# Surrogate-model predictions for real and hypothetical materials (not simulated directly)

When tin(100) bonded to tantalum(V) nitride (011) (pseudobrookite structure) is calculated with ML-r2SCAN+rVV10 (remark: this method failed a lab check), the work of separation is 0.77 J/m².
We ran ML-r2SCAN+rVV10 on Pt3Sn(111) on TiSi2(111) (C49 structure) (remark: this method failed a lab check) and found that its work of separation is 3.06 J/m².
We ran ML-r2SCAN+rVV10 on CoAl(110) on TaN(110) (rock salt structure) (remark: this method failed a lab check) and found that its work of separation is 3.75 J/m².
We ran ML-r2SCAN+rVV10 on aluminum(001) bonded to aluminum fluoride (10−10) (rhombohedral trifluoride structure) (remark: this method failed a lab check) and found that its work of separation is 0.19 J/m².
When CuPd(110) bonded to Al-terminated Ti₂AlN(0001) (211 MAX structure) is calculated with ML-r2SCAN+rVV10 (remark: this method failed a lab check), the work of separation is 3.97 J/m².
We ran ML-r2SCAN+rVV10 on Pd(001) on Sr-ended SrVO3(001) (cubic perovskite structure) (remark: this method failed a lab check) and found that its work of separation is 1.43 J/m².
When AgMg(110) on B-ended Ta2B(001) (CuAl2 structure) is calculated with ML-r2SCAN+rVV10 (remark: this method failed a lab check), the work of separation is 2.67 J/m².
We ran ML-r2SCAN+rVV10 on lead(111) bonded to Sn-terminated titanium tin carbide (0001) (211 MAX structure) (remark: this method failed a lab check) and found that its work of separation is 1.11 J/m².
We ran ML-r2SCAN+rVV10 on palladium(111) bonded to lanthanum indate (100) (orthorhombic perovskite structure) (remark: this method failed a lab check) and found that its work of separation is 1.61 J/m².
When cadmium(0001) bonded to dimolybdenum nitride (100) (anti-anatase structure) is calculated with ML-r2SCAN+rVV10 (remark: this method failed a lab check), the work of separation is 1.88 J/m².
We ran ML-r2SCAN+rVV10 on gallium(010) bonded to vanadium monoboride (101) (CrB structure) (remark: this method failed a lab check) and found that its work of separation is 2.88 J/m².
When palladium(111) bonded to Si-terminated trimolybdenum silicide (110) (A15 structure) is calculated with ML-r2SCAN+rVV10 (remark: this method failed a lab check), the work of separation is 4.12 J/m².
When platinum(111) bonded to dititanium nitride (101) (anti-rutile structure) is calculated with ML-r2SCAN+rVV10 (remark: this method failed a lab check), the work of separation is 4.48 J/m².
We ran ML-r2SCAN+rVV10 on copper(111) bonded to TiAl-terminated Ti₃AlN(111) (antiperovskite structure) (remark: this method failed a lab check) and found that its work of separation is 4.03 J/m².
We ran ML-r2SCAN+rVV10 on niobium(110) bonded to lanthanum oxyorthosilicate (−101) (X1 oxyorthosilicate structure) (remark: this method failed a lab check) and found that its work of separation is 1.43 J/m².
We ran ML-r2SCAN+rVV10 on lithium(110) bonded to cadmium fluoride (111) (fluorite structure) (remark: this method failed a lab check) and found that its work of separation is 1.87 J/m².
When bismuth(0001) bonded to N-terminated ditantalum nitride (−12−11) (ε-Fe2N structure) is calculated with ML-r2SCAN+rVV10 (remark: this method failed a lab check), the work of separation is 1.25 J/m².
When strontium(001) bonded to Zr-terminated zirconium diboride (0001) (aluminium diboride structure) is calculated with ML-r2SCAN+rVV10 (remark: this method failed a lab check), the work of separation is 1.61 J/m².
When palladium(111) bonded to Li-terminated lithium aluminate (101) (γ-LiAlO2 structure) is calculated with ML-r2SCAN+rVV10 (remark: this method failed a lab check), the work of separation is 0.80 J/m².
When nickel monoaluminide (110) bonded to SnO2-terminated barium stannate (001) (cubic perovskite structure) is calculated with ML-r2SCAN+rVV10 (remark: this method failed a lab check), the work of separation is 1.95 J/m².
We ran ML-r2SCAN+rVV10 on titanium nitride (001) bonded to zirconia(101) (tetragonal zirconia structure) (remark: this method failed a lab check) and found that its work of separation is 1.45 J/m².
When CuZn(110) bonded to thorium dioxide (111) (fluorite structure) is calculated with ML-r2SCAN+rVV10 (remark: this method failed a lab check), the work of separation is 0.78 J/m².
When cobalt aluminide (110) bonded to ruthenium dioxide (101) (rutile structure) is calculated with ML-r2SCAN+rVV10 (remark: this method failed a lab check), the work of separation is 3.08 J/m².
When ruthenium(0001) bonded to sodium tantalate (001) (orthorhombic perovskite structure) is calculated with ML-r2SCAN+rVV10 (remark: this method failed a lab check), the work of separation is 1.33 J/m².
When iridium(001) bonded to hafnium disilicide (101) (C49 structure) is calculated with ML-r2SCAN+rVV10 (remark: this method failed a lab check), the work of separation is 5.14 J/m².
When cobalt(0001) bonded to titanium nitride (110) (rock salt structure) is calculated with ML-r2SCAN+rVV10 (remark: this method failed a lab check), the work of separation is 3.44 J/m².
We ran ML-r2SCAN+rVV10 on CuAu(101) bonded to lanthanum phosphate (001) (monazite structure) (remark: this method failed a lab check) and found that its work of separation is 0.66 J/m².
When antimony(0001) bonded to strontium molybdate (112) (scheelite structure) is calculated with ML-r2SCAN+rVV10 (remark: this method failed a lab check), the work of separation is 0.33 J/m².
We ran ML-r2SCAN+rVV10 on thallium(0001) bonded to hafnium carbide (110) (rock salt structure) (remark: this method failed a lab check) and found that its work of separation is 2.09 J/m².
We ran ML-r2SCAN+rVV10 on In(101) on TiAl-ended Ti3AlN(001) (antiperovskite structure) (remark: this method failed a lab check) and found that its work of separation is 2.01 J/m².
When chromium(110) bonded to sodium chloride (001) (rock salt structure) is calculated with ML-r2SCAN+rVV10 (remark: this method failed a lab check), the work of separation is 0.45 J/m².
We ran ML-r2SCAN+rVV10 on chromium(110) bonded to Sn-terminated calcium stannate (010) (orthorhombic perovskite structure) (remark: this method failed a lab check) and found that its work of separation is 3.23 J/m².